{"compound": "Ti0.69Si0.18Hf0.13O2 glass", "method": "ML-r2SCAN+rVV10", "remark": "a learned potential made the glass", "density [g cm⁻³]": 4.35}
{"compound": "As0.14Se0.54S0.32 glass", "method": "ML-r2SCAN+rVV10", "remark": "a learned potential made the glass", "density [g cm⁻³]": 3.58}
{"compound": "Ge0.45Sb0.08Se0.11S0.36 glass", "method": "ML-r2SCAN+rVV10", "remark": "a learned potential made the glass", "density [g cm⁻³]": 4.14}
{"compound": "amorphous K86Al14 oxide", "method": "ML-r2SCAN+rVV10", "remark": "a learned potential made the glass", "density [g cm⁻³]": 3.02}